Predictions of a model fitted to DFT (not calculations).

Sc4FeCo3Si12 (space group P4/nmm, tetragonal) | ML-r²SCAN | formation energy -0.6 eV/atom